Surrogate-model predictions for possibly hypothetical materials.

Sm₇ScO₁₂ (space group C2/c, No. 15), Sc–Sm antisite pair, charge: 0
functional: ML-DFT-r2SCAN
close anti-site pair energy: 0.16 eV

CuGaO₂ (space group R3̄m, No. 166), Ga–Cu antisite pair, charge: 0
functional: ML-DFT-r2SCAN
close anti-site pair energy: 3.36 eV

TmCrBi₂O₆ (space group P4̄3n, No. 218), Bi–Tm antisite pair, charge: 0
functional: ML-DFT-r2SCAN
close anti-site pair energy: 0.91 eV

WPtP2 (space group P63/mmc), Pt and W on each other's sites, charge: 0
functional: ML-DFT-r2SCAN
close anti-site pair energy: 3.68 eV